Machine-learning estimates for materials that may not exist (not simulated directly):

We ran ML-r2SCAN+rVV10 on the (010) surface plane of MgS6F2 in C2/m (from the bulk band edges) and found that its electron affinity (EA) is 4.04 eV.

We ran ML-r²SCAN on the (20-1) surface of H2PdO3 in C2/m (from the bulk band edges) and found that its electron affinity (EA) is 5.44 eV.

We ran ML-r2SCAN+U on the (100) surface of Li4V3OF11 in P1 (from the bulk band edges) and found that its electron affinity (EA) is 4.27 eV.

When the (010) surface plane of GdBO3 in P-1 (from the bulk band edges) is calculated with ML-HSE, the electron affinity (EA) is 1.06 eV.

When the (011) surface plane of SrTeO3 in C2221 (from the bulk band edges) is calculated with ML-r2SCAN+U, the electron affinity (EA) is 2.14 eV.

When the (10-1) surface plane of aluminum hafnium nitride AlHf3N5 in C2/m (from the bulk band edges) is calculated with ML-r²SCAN, the electron affinity (EA) is 3.45 eV.

When the (0001) surface of BaMg2P2 in P-3m1 (from the bulk band edges) is calculated with ML-HSE, the electron affinity (EA) is 2.27 eV.

When the (012) surface plane of Ba2GeTe2O2 in P21/m (from the bulk band edges) is calculated with ML-HSE, the electron affinity (EA) is 2.82 eV.

We ran ML-r2SCAN+rVV10 on the (01-13) surface plane of Mo32SeS63 in P3m1 (from the bulk band edges) and found that its electron affinity (EA) is 4.71 eV.

We ran ML-HSE on the (001) surface plane of praseodymium aluminum oxide PrAlO3 in Pnma (from the bulk band edges) (remark: 4f levels left out) and found that its electron affinity (EA) is 1.32 eV.

When the (101) surface plane of BaV(PO4)2 in C2/m (from the bulk band edges) is calculated with ML-r2SCAN+U, the electron affinity (EA) is 5.34 eV.

We ran ML-r²SCAN on the (310) surface plane of intermetallic TaCoIrAl in F-43m (from the bulk band edges) and found that its electron affinity (EA) is 3.84 eV.

When the (010) surface plane of Au2HgGeSe3S in Cm (from the bulk band edges) is calculated with ML-HSE, the electron affinity (EA) is 5.17 eV.

We ran ML-r²SCAN on the (102) surface of MgMoO4 in P2/c (from the bulk band edges) and found that its electron affinity (EA) is 5.24 eV.

We ran ML-r²SCAN on the (110) surface plane of calcium yttrium oxide CaY2O4 in Pnma (from the bulk band edges) and found that its electron affinity (EA) is 1.13 eV.

When the (10-1) surface of Ba2O3 in P21/c (from the bulk band edges) is calculated with ML-HSE, the electron affinity (EA) is 0.08 eV.

When the (001) surface plane of strontium lanthanum selenide SrLa2Se4 in I-42d (from the bulk band edges) is calculated with ML-r2SCAN+rVV10, the electron affinity (EA) is 2.55 eV.

When the (110) surface plane of NaAlP2S6 in Fdd2 (from the bulk band edges) is calculated with ML-r²SCAN, the electron affinity (EA) is 3.76 eV.

We ran ML-r2SCAN+rVV10 on the (110) surface plane of barium telluride BaTe in Fm-3m (from the bulk band edges) and found that its electron affinity (EA) is 2.67 eV.

We ran ML-HSE on the (100) surface plane of francium silver arsenide Fr2AgAs in Cmcm (from the bulk band edges) and found that its electron affinity (EA) is 0.61 eV.

When the (100) surface plane of strontium copper sulfide SrCu2S2 in Pnma (from the bulk band edges) is calculated with ML-r²SCAN, the electron affinity (EA) is 2.40 eV.

We ran ML-r2SCAN+rVV10 on the (010) surface plane of C7H9Cl4Ca2NO in P-1 (from the bulk band edges) and found that its electron affinity (EA) is 2.37 eV.

When the (001) surface plane of sodium magnesium aluminum phosphide Na2Mg5Al4P8 in P1 (from the bulk band edges) is calculated with ML-r2SCAN+rVV10, the electron affinity (EA) is 2.06 eV.

We ran ML-HSE on the (100) surface plane of zinc yttrium vanadium fluoride ZnYVF6 in C2 (from the bulk band edges) and found that its electron affinity (EA) is 3.01 eV.